| formula | space group | theory | hole effective mass mp* [m0] |
|---|---|---|---|
| Ag4GeO3 | Cc, no. 9 | ML-DFT (r2SCAN) | 1.30 |